Neural-network predictions for possibly hypothetical materials.

[ML-r2SCAN+rVV10] amorphous Sb45Se48Ta7 (remark: a learned potential made the glass): density (d) = 5.61 g cm⁻³
[ML-r2SCAN] Ti3Pd5/CdZnTe2(001) interface: specific interfacial energy = 0.51 J/m²
[ML-r2SCAN+rVV10] HoRh(110) (Pm-3m)/GaAs(110) (F-43m), lattice match 2 (remark: this method failed a lab check): ideal work of separation (W_sep) = 2.06 J/m²
[ML-r2SCAN] Au2In2Na (I-4, tetragonal): bulk resistivity at room temperature = 25.6 uOhm cm
[ML-r2SCAN] B4BiCdHf3 (P3m1, trigonal): unscreened plasma frequency = 4.18 eV
[ML-r2SCAN] La5Mg5NiPd8Zn (P4/mmm, tetragonal): unscreened plasma frequency = 3.93 eV
[ML-r2SCAN+rVV10] Cs3RbMgZn3P4 (P4/nmm): formation energy per atom = -0.59 eV atom⁻¹
[ML-r2SCAN+rVV10 with HSE06 band edges] TiO2(112) (I4_1/amd)/NaLuS2(0001) (R-3m) junction, lattice match 2: band offset VBM(TiO2) − VBM(NaLuS2) = -3.20 eV
[ML-HSE06 with spin–orbit coupling] Si1−xGex (x = 0.1875)–Ge heterointerface (substrate: Si0.5625Ge0.4375(001)) (remark: this method failed a lab check): band offset CBM(Ge) − CBM(Si0.8125Ge0.1875) = 0.51 eV
[ML-r2SCAN] Ti3La on ZrO2 (remark: a learned potential made the glass): unrelaxed work of adhesion = 3.82 J/m²
[ML-HSE06 with spin–orbit coupling] In0.6875Ga0.3125As0.8125P0.1875–In0.125Al0.6875Ga0.1875As0.6875Sb0.3125 heterointerface (substrate: In0.375Ga0.625As(001)) (remark: this method failed a lab check): band offset CBM(In0.125Al0.6875Ga0.1875As0.6875Sb0.3125) − CBM(In0.6875Ga0.3125As0.8125P0.1875) = 0.94 eV
[ML-HSE06 with spin-orbit coupling where it matters] LuBeAlO4 (Pnma), carriers: electrons: electron effective mass = 0.47 m0
[ML-HSE06] HfO5Y2 (Cmcm, orthorhombic), (001) slab, from the bulk band edges: IP = 5.38 eV
[ML-r2SCAN and r2SCAN+rVV10] ZrNCl (Pmmn): optical dielectric constant = 5.05
[ML-r2SCAN] CFO2Rb (Pnma, orthorhombic), O–C antisite pair, charge: 0: energy cost of swapping two nearby atoms = 6.12 eV
[ML-r2SCAN+rVV10] C14H10Cl2O2 (P-1, triclinic): shear modulus of elasticity = 5.6 GPa